| Compound | Space group | Case | Method | Result |
|---|---|---|---|---|
| copper(II) tantalate | P-31m | pair of Ta_Cu and Cu_Ta antisite defects, charge: 0 | ML-DFT-r2SCAN | site-exchange energy for two neighboring atoms 1.51 eV |
| Sn2Al2S5(110) surface | Pna2_1 | - | an ML model of the study of adsorption in HSE06+D4 (starting from r²SCAN+rVV10's structures) | carbon adsorption energy E_ads at the HSE06-D4 level 4.49 eV |
| BaSi2S5 | F-43m | neutral Ba vacancy (VBa), Ba-rich regime | ML-DFT-r2SCAN | formation energy E_f 8.15 eV |
| Ga3ZnSc4 | R-3m | - | ML-DFT-r2SCAN | rigidity modulus 44.6 GPa |
| GaPtNb | Pnma | neutral Nb vacancy (VNb), Nb-rich regime | ML-DFT-PBEsol | formation energy E_f 2.19 eV |
| Sc2NiAs4Pd3 | P4/nmm | - | ML-DFT-r2SCAN | intrinsic resistivity at 300 K 52 μΩ·cm |
| Gd4H16Br3CeO4 | P-1 | - | ML-r²SCAN+rVV10 | predicted band gap 0.76 eV |
| Bi2KCs3O5 | Cm | - | ML-r²SCAN+rVV10 | hole mass 7.3 m0 |